{"compound": "NbAlMg2O6", "space_group": "Imm2, No. 44", "method": "ML-r²SCANh", "remark": "without LO-TO splitting", "highest Γ-point phonon frequency [1/cm]": 841}
{"compound": "LaTe(100) [Fm-3m]/InSe(0001) [P-6m2] Schottky contact", "method": "ML-r²SCAN+rVV10 with HSE06 band edges", "remark": "this method failed a lab check", "Schottky barrier height for electrons [eV]": 0.11}
{"compound": "Zr3La5N8", "space_group": "P-3, No. 147", "method": "ML-r²SCAN+rVV10", "estimated band gap Eg [eV]": 0.00}
{"compound": "Hf12TlC8Bi8", "space_group": "R-3m, No. 166", "method": "ML-r2SCAN", "shear modulus [GPa]": 31.8}